Surrogate-model predictions

Task: estimate the ML-estimated r2SCAN result for Nb migration by the interstitial mechanism in Si in Fd-3m (diamond-cubic, charge +2).
Answer: migration barrier 2.12 eV

Q: What does ML-r2SCAN give for W(i)^+6 in In2O3 (bixbyite)?
A: The diffusion barrier is 1.8 eV.

Q: What does surrogate r2SCAN give for beryllium hopping via vacancies in TiC in Fm-3m (rock-salt, on Ti's site, paired with a vacancy of Ti)?
A: The long-range migration barrier is 4.65 eV.

Task: estimate the surrogate r2SCAN result for interstitial vanadium diffusion in rutile tin dioxide in P4₂/mnm, tetragonal (2+ charge state).
Answer: migration barrier 0.97 eV

Task: estimate the estimated r2SCAN result for Ta_Zn + V_Zn complex carrying total charge 0 in zinc-blende ZnTe.
Answer: long-range migration barrier 1.57 eV

Task: estimate the surrogate r2SCAN result for O-site Te with an adjacent O vacancy carrying total charge +2 in wurtzite ZnO.
Answer: hopping barrier for long-range diffusion 2.13 eV

Q: What does ML-estimated HSE06 give for Cu_i in the 0 charge state in ZrO2 in P21/c (monoclinic)?
A: The diffusion barrier is 1.83 eV.

Q: What does estimated HSE06 give for Zr_B + V_B complex carrying total charge +1 in BAs (zinc-blende)?
A: The migration enthalpy is 4.22 eV.